# Neural-network predictions

With ML-r2SCAN, we obtain for orthorhombic BaScPt₂ [No. 38] a real dielectric function ε_1(633 nm) of 5.3.
With ML-r²SCAN shifted to the HSE06 gap, we obtain for triclinic Sr₃Sc₂Ag₆Ge₃Se₁₅ [No. 2] an E_onset (direct absorption, α = 1/μm) of 1.99 eV.
With ML-r²SCAN+rVV10, we obtain for amorphous H-Si-N-C (30 at.% Si, 19 at.% N and 12 at.% C, balance H, 1.844 g/cc) (remark: a learned potential made the glass; the potential biases the coordination) a mean coordination of 3.6.
Calculations on tetragonal LaCe₄B₄ [No. 137] with ML-r2SCAN yield a d ln M/d ln V of 2.38.